# Output of a DFT surrogate for materials that may not exist (not calculations)

According to ML-r2SCAN+rVV10, a two-layer RhAgTe₄ slab (remark: this method failed a lab check) has an interlayer separation energy of 0.575 J/m2.
According to ML-r2SCAN+rVV10, a two-layer CaHI slab (remark: this method failed a lab check) has an interlayer separation energy of 0.229 J/m2.
According to ML-r2SCAN+rVV10, bilayer ThS2 (remark: this method failed a lab check) has an interlayer separation energy of 0.353 J/m2.
According to ML-r2SCAN+rVV10, bilayer ScCl3 (group 12) (remark: this method failed a lab check) has an interlayer separation energy of 0.162 J/m2.